None of the values below was calculated or measured; each is a machine-learned estimate of what the named method would yield. Some random noise has been added.

Turning to Sn(100) deposited over a sheet density of 2.9e14 B atoms per cm² on LaOBr(001) (remark: not checked against measurements), the ML-predicted r²SCAN relaxed work of separation amounts to 0.0 J m⁻².
Applied to a film of Cu(111) on HfSiO4(100) with 14.0 H atoms per square nanometre at the interface (remark: not checked against measurements), ML-predicted r²SCAN gives the impurity-modified work of separation as 0.1 J m⁻².
According to ML-predicted r²SCAN, the interfacial work of separation (both surfaces relaxed, impurity retained by the one that binds it more strongly) for the Pb(001)/Y2SiO5(001) junction incorporating an amount of Cl equivalent to 1.25 ML (remark: not checked against measurements) equals 0.8 J m⁻².
Turning to the Ir(001)-on-NaF(001) interface carrying 10.6 Si atoms per square nanometre (remark: this method failed a lab check: a work of adhesion's change between two substrates), the ML-predicted r²SCAN+rVV10 film-substrate work of separation (including relaxation, with the impurity remaining on the surface where it is more stable) amounts to 0.6 J m⁻².
For the separation energy per unit area (after relaxation, impurity kept on the side that minimizes the energy) for a layer of Pd(001) on a substrate of C-terminated WC(0001) with 1.1e15 atoms/cm² of P sandwiched between them (remark: this method has passed no lab check, and failed one on pairs that react), the ML-predicted r²SCAN+rVV10 value is 2.7 J m⁻².
If ML-predicted r²SCAN is used for an interface holding Al at 4.9 atoms per nm² between Cu(111) and MoO2(-101) (remark: not checked against measurements), the resulting interfacial work of separation (both surfaces relaxed, impurity retained by the one that binds it more strongly) is 1.4 J m⁻².
ML-predicted r²SCAN predicts the relaxed separation energy per unit area for an interface holding Si at a coverage of 0.14 ML between Be(0001) and Mo-terminated MoB2(0001) (remark: not checked against measurements) to be about 2.7 J m⁻².
The ML-predicted r²SCAN data give the relaxed work of separation (cost per unit area of detaching the film, with the impurity on the more favourable face) for the interface between Pt(111) and polar orthorhombic hafnia-structured ZrO2(210) containing 8.6 O atoms per square nanometre (remark: not checked against measurements) as 0.4 J m⁻².
This section concerns the Pd(001)/baddeleyite-structured HfO2(-111) interface with a sheet density of 9.9e14 H atoms per cm² (remark: this method failed a lab check: a work of adhesion's change between two substrates), whose relaxed work of separation (impurity left on the energetically preferred surface) in ML-predicted r²SCAN+rVV10 is 0.9 J m⁻².
The ML-predicted r²SCAN functional places the interfacial work of separation for B-terminated NbB2(0001) covered first with 9.4 atoms of B per square nanometre and then with Rh(001) (remark: not checked against measurements) at about 2.1 J m⁻².
The relaxed work of separation (cost per unit area of detaching the film, with the impurity on the more favourable face) for Ni2Si(210) covered first with Cr at an areal density of 6.4 nm^-2 and then with Fe(110) (remark: this method has passed no lab check, and failed one on pairs that react), according to ML-predicted r²SCAN+rVV10, is 4.2 J m⁻².
What does ML-predicted r²SCAN+rVV10 give for the relaxed work of separation (cost per unit area of detaching the film, with the impurity on the more favourable face) of an interface holding 6.9e14 H atoms per square centimetre between Ti(0001) and ScN(001) (remark: this method failed its lab check)? 3.0 J m⁻².
Note on Rh(111) on VN(001) with 5.4e14 atoms/cm² of Cl between them (remark: this method has passed no lab check, and failed one on pairs that react): impurity-modified work of separation with ML-predicted r²SCAN+rVV10 is 0.58 J m⁻².
Property: relaxed film-substrate work of separation; system: Cr(110) on Ti-terminated Ti5Si3(0001) with H at a dose of 2.8e14 cm^-2 trapped beneath the film (remark: this method has passed no lab check, and failed one on pairs that react); ML-predicted r²SCAN+rVV10 value: 2.5 J m⁻².
If ML-predicted r²SCAN+rVV10 is used for Pd(001) on BaO-terminated BaTiO3(001) with a sheet density of 8.8e14 Cr atoms per cm² trapped beneath the film (remark: this method failed a lab check: a work of adhesion's change between two substrates), the resulting relaxed work of adhesion is 1.91 J m⁻².
Q: What is the ML-predicted r²SCAN+rVV10 relaxed interfacial work of separation for Ta(110) on ZrN(001) with 10.5 N atoms per square nanometre between them (remark: this method has passed no lab check, and failed one on pairs that react)? A: 2.2 J m⁻².
Applied to WB(112) covered first with O at 8.7 atoms per nm² and then with NiAl(110) (remark: this method has passed no lab check, and failed one on pairs that react), ML-predicted r²SCAN+rVV10 gives the work of separation after relaxation as 1.0 J m⁻².
The work of separation after relaxation that ML-predicted r²SCAN assigns to the W(110)/V-terminated V3Si(001) stack with B at 0.17 monolayer coverage between the layers (remark: not checked against measurements) is about 4.49 J m⁻².
